Estimated by a model fitted to DFT

When I41/a SrMoO4(112) on R-3m TlErS2(0001) is calculated with estimated r2SCAN+rVV10, the interfacial work of separation is 0.26 J/m2. When B2 TbZn(111) covered by cubic iridium(111) is calculated with estimated r2SCAN+rVV10, the interfacial work of separation is 4.29 J/m2. We ran estimated r2SCAN+rVV10 on zirconium monosilicide (210) with a lanthanum(111) overlayer (remark: this method has passed no lab check, and failed one on pairs that react) and found that its interfacial work of separation is 2.25 J/m2. We ran estimated r2SCAN+rVV10 on tetragonal Y2BiO2(101) covered by rhombohedral diyttrium carbide (10-14) and found that its interfacial work of separation is 1.87 J/m2. We ran estimated r2SCAN+rVV10 on cubic gallium antimonide (110) covered by P-Ti3AlC(100) (remark: this method failed a lab check: work of separation) and found that its interfacial work of separation is 1.82 J/m2. When Fm-3m TiN(100) on P21/c As2S3(010) is calculated with estimated r2SCAN+rVV10 (remark: this method failed a lab check: work of separation), the interfacial work of separation is 0.72 J/m2. When cubic strontium sulfide (100) covered by hexagonal SrPd5(10-10) is calculated with estimated r2SCAN+rVV10 (remark: this method failed a lab check: work of separation), the interfacial work of separation is 1.31 J/m2. When Mg-terminated magnesium diboride (0001) with a platinum(111) overlayer is calculated with estimated r2SCAN+rVV10 (remark: this method has passed no lab check, and failed one on pairs that react), the interfacial work of separation is 4.27 J/m2. We ran estimated r2SCAN+rVV10 on cubic barium stannate (100) covered by tetragonal MnGa(001) (remark: this method failed a lab check: work of separation) and found that its interfacial work of separation is 2.29 J/m2. We ran estimated r2SCAN+rVV10 on cubic cesium hexachlorostannate (110) covered by cubic germanium telluride (110) and found that its interfacial work of separation is 0.18 J/m2. When monoclinic zirconium tritelluride (001) covered by face-centered cubic aluminum(111) is calculated with estimated r2SCAN+rVV10, the interfacial work of separation is 0.73 J/m2. When Tl(0001) on HfO2(101) (tetragonal zirconia structure) is calculated with estimated r2SCAN+rVV10 (remark: this method failed a lab check: a work of adhesion's change between two substrates), the interfacial work of separation is 0.52 J/m2. When orthorhombic silicon disulfide (110) covered by tetragonal yttrium disilicide (103) is calculated with estimated r2SCAN+rVV10 (remark: this method failed a lab check: work of separation), the interfacial work of separation is 0.25 J/m2. We ran estimated r2SCAN+rVV10 on MgCu2-type YNi2(111) covered by cubic TiW(111) [bcc (111)] and found that its interfacial work of separation is 3.87 J/m2. We ran estimated r2SCAN+rVV10 on cubic TiPtSn(100) covered by cubic indium arsenide (100) and found that its interfacial work of separation is 2.38 J/m2. We ran estimated r2SCAN+rVV10 on cubic YIr2(111) covered by face-centered cubic platinum(111) and found that its interfacial work of separation is 4.67 J/m2. When bct indium(101) covered by tetragonal copper dialuminide (110) is calculated with estimated r2SCAN+rVV10, the interfacial work of separation is 1.39 J/m2. We ran estimated r2SCAN+rVV10 on orthorhombic Li2PdO2(001) covered by cubic LaZn(110) (remark: this method failed a lab check: work of separation) and found that its interfacial work of separation is 1.5 J/m2. When tetragonal Ba2ZrO4(001) covered by hexagonal boron nitride (0001) is calculated with estimated r2SCAN+rVV10, the interfacial work of separation is 0.45 J/m2. We ran estimated r2SCAN+rVV10 on Fm-3m Ir2P(111) on C2/c LaNbO4(22-1) (remark: this method failed a lab check: work of separation) and found that its interfacial work of separation is 1.14 J/m2. We ran estimated r2SCAN+rVV10 on cubic HfPdSn(100) covered by cubic lead telluride (100) and found that its interfacial work of separation is 1.66 J/m2. When zinc metatitanate (0001) with a molybdenum(110) overlayer is calculated with estimated r2SCAN+rVV10 (remark: this method failed a lab check: a work of adhesion's change between two substrates), the interfacial work of separation is 1.6 J/m2. When Cu3Au(111) on Mo2N(100) (anti-anatase structure) is calculated with estimated r2SCAN+rVV10 (remark: this method has passed no lab check, and failed one on pairs that react), the interfacial work of separation is 2.94 J/m2. We ran estimated r2SCAN+rVV10 on calcium ferrite-type strontium indate (001) covered by orthorhombic ruthenium diboride (110) (remark: this method failed a lab check: work of separation) and found that its interfacial work of separation is 2.39 J/m2. We ran estimated r2SCAN+rVV10 on cubic LuPd(100) covered by cubic FeNi3(111) and found that its interfacial work of separation is 3.92 J/m2. We ran estimated r2SCAN+rVV10 on cubic TmAu(110) covered by tetragonal zirconium monosulfide (001) and found that its interfacial work of separation is 1.45 J/m2. When TiAl3-type NbGa3(001) covered by hexagonal tantalum disulfide (0001) is calculated with estimated r2SCAN+rVV10, the interfacial work of separation is 1.45 J/m2. We ran estimated r2SCAN+rVV10 on tetragonal Zr2Ni(101) covered by hexagonal copper(II) sulfide (0001) and found that its interfacial work of separation is 4.47 J/m2. When C2/c Cu6Sn5(110) on Cmcm NbB(001) is calculated with estimated r2SCAN+rVV10, the interfacial work of separation is 3.09 J/m2. We ran estimated r2SCAN+rVV10 on Fm-3m YSb(100) on I41/amd CaCrO4(110) (remark: this method failed a lab check: work of separation) and found that its interfacial work of separation is 0.87 J/m2. When bcc chromium(100) covered by cubic cobalt aluminide (110) is calculated with estimated r2SCAN+rVV10, the interfacial work of separation is 3.58 J/m2. When cubic yttrium dihydride (111) covered by cubic lanthanum(111) is calculated with estimated r2SCAN+rVV10, the interfacial work of separation is 1.81 J/m2.